## RbTi5Se8 (space group C2/m)
ML-r2SCAN results
hydrostatic bulk modulus: 53 GPa

## As$_{2}$HfSc (space group R$\bar{3}$m)
ML-r2SCAN results
hydrostatic bulk modulus: 112 GPa

## LaO$_{5}$Ti$_{2}$ (space group C2)
ML-r2SCAN+U results
hydrostatic bulk modulus: 149 GPa

## AlMg$_{2}$N$_{4}$Ta (space group Pmn2$_{1}$)
ML-r2SCAN results
hydrostatic bulk modulus: 151 GPa

## Mg$_{6}$Y$_{12}$Zn (space group Im$\bar{3}$)
ML-r2SCAN results
hydrostatic bulk modulus: 40 GPa

## AsPN2Cl8 (space group P-1)
ML-r2SCAN+U+rVV10 results
hydrostatic bulk modulus: 12 GPa

## strontium indate (space group Cccm)
ML-r2SCAN+rVV10 results
hydrostatic bulk modulus: 118 GPa

## Au$_{9}$Co$_{6}$Ga$_{14}$In (space group Pmma)
ML-r2SCAN results
hydrostatic bulk modulus: 122 GPa